Machine-learning estimates, not calculations

orthorhombic scandium monogermanide (001) deposited on orthorhombic IrGe(011) by ML-r2SCAN+rVV10 -> W_sep 2.67 J/m2